Surrogate-model predictions

Task: estimate the estimated HSE06 result for P on Ge's site next to Ta on Ge's site in quartz-type GeO2.
Answer: energy lowering upon pairing, P_Ge(+1) + Ta_Ge(0) + e⁻ → P_Ge–Ta_Ge(0) 1.45 eV

Task: estimate the estimated r2SCAN result for substitutional S on the O sublattice diffusing with a O vacancy in charge state +1 in hafnon, HfSiO4.
Answer: migration barrier 3.39 eV

Q: What does surrogate HSE06 give for a complex of beryllium substituting for titanium and lithium at a titanium site in anatase TiO2 (I41/amd)?
A: The binding energy evaluated at the conduction band's bottom is -0.38 eV.

Task: estimate the ML-estimated HSE06 result for the nearest-neighbour configuration of one Hf atom in place of a host Ga atom and B on the Ga sublattice in β-Ga2O3 (remark: shallow levels aren't counted).
Answer: transition level for +2/+1 relative to the VBM 0.28 eV

Q: What does ML-HSE06 give for As on O's site next to F on O's site in HfO2 (Pca21)?
A: The binding energy of the complex formed via As_O(+1) + F_O(+1) → As_O–F_O(+2) is 0.17 eV.

Q: What does ML-estimated HSE06 give for Ga on Ce's site next to Ta on Ce's site in fluorite CeO2 (remark: shallow levels aren't counted)?
A: The -1/-2 ionization level above the VBM is 3.37 eV.

Q: What does ML-estimated r2SCAN give for Ti migration by the vacancy mechanism in BeO (P63mc) (wurtzite, on Be's site, paired with a vacancy of Be, charge 0)?
A: The kinetic barrier to long-range diffusion is 2.4 eV.

Task: estimate the surrogate HSE06 result for a Hf_Al substitution next to Sn on the Al site in wurtzite AlN (P63mc) (remark: shallow levels aren't counted).
Answer: energy of the 0/-1 transition above the valence band top 4.88 eV

Task: estimate the surrogate r2SCAN result for substitutional Co on the C sublattice diffusing with a C vacancy in the +3 charge state in SiC (P63mc) (4H).
Answer: migration energy 5.61 eV

Q: What does estimated HSE06 give for Mg substituting for Zn adjacent to substitutional Ba on the Zn site in wurtzite ZnO?
A: The binding energy for all-neutral constituents is 0.02 eV.

Task: estimate the ML-estimated HSE06 result for mobile interstitial Bi in the +1 charge state in HfZrO4 (Pc) (ordered ferroelectric).
Answer: energy barrier for diffusion (excluding formation) 1.36 eV

Q: What does surrogate HSE06 give for a complex of substitutional Cl on the N sublattice and P on the Si site in orthorhombic Si2N2O?
A: The binding energy when E_F lies at the conduction band's bottom is 0.07 eV.

Task: estimate the surrogate HSE06 result for a complex of the P-on-B substitution and As substituting for B at nearest-neighbour separation in cubic BN (remark: shallow levels aren't counted).
Answer: charge transition level (+4/+2) below the conduction band minimum 3.69 eV

Task: estimate the ML-estimated HSE06 result for Ti at a Ga site beside Al at a Ga site in wurtzite GaN.
Answer: binding energy associated with Al_Ga(0) + Ti_Ga(0) → Al_Ga–Ti_Ga(0) 0.01 eV

Task: estimate the surrogate r2SCAN result for Ge-site Br with an adjacent Ge vacancy with charge +1 in germanium.
Answer: activation energy for migration 1.48 eV

Task: estimate the surrogate r2SCAN result for Ni on the Zn site paired with a Zn vacancy [-1] in ZnS (F-43m) (zinc-blende).
Answer: migration barrier 1.29 eV

Q: What does ML-r2SCAN give for migration of interstitial Al in Si (Fd-3m) (diamond-cubic, charge 0)?
A: The migration barrier is 1.34 eV.

Q: What does ML-r2SCAN give for Nb_Al with a neighbouring V_Al, q = -2 in Al2O3 (θ-phase)?
A: The migration barrier is 2.75 eV.

Task: estimate the ML-predicted HSE06 result for diffusing Ti interstitials [+3] in bixbyite Y2O3.
Answer: migration barrier 1.99 eV

Q: What does estimated HSE06 give for C on In's site next to Mo on In's site in zinc-blende InP?
A: The complex binding energy for total charge 0 is 0.64 eV.

Q: What does estimated HSE06 give for selenium substituting for sulfur next to an extra, interstitial oxygen atom in bulk 2H-WS2?
A: The binding energy for Se_S(0) + O_i(-2) → Se_S–O_i(-2) is -0.04 eV.

Task: estimate the ML-predicted HSE06 result for a Fe_i interstitial beside a Co interstitial in diamond.
Answer: charge-conserving binding energy for Co_i(0) + Fe_i(0) → Co_i–Fe_i(0) 1.75 eV

Task: estimate the ML-predicted HSE06 result for C replacing a Si atom paired with Hf in place of one Si atom in zircon, ZrSiO4.
Answer: pair binding energy at total charge -2 0.83 eV

Q: What does ML-predicted HSE06 give for the +3 state of interstitial Sc atoms in SnO2 (P42/mnm) (rutile)?
A: The diffusion barrier is 0.5 eV.